# Approximate values from a learned model for real and hypothetical materials (not first-principles results)

SrMgO2 [P42/m, No. 84]
functional: ML-r2SCAN
ε_∞ (r2SCAN): 3.1